Estimated by a model fitted to DFT

The As_Si-C_Si pair in beta-Si3N4 (P63/m) was studied in estimated HSE06, where its binding energy (positive if they attract) (As_Si(-1) + C_Si(0) → As_Si–C_Si(-1)) equals 0.99 eV.

A nearest-neighbor pair of strontium on the aluminum site and manganese at an aluminum site in wurtzite AlN was studied in surrogate HSE06, where its charge-neutral pair binding energy equals 1.09 eV.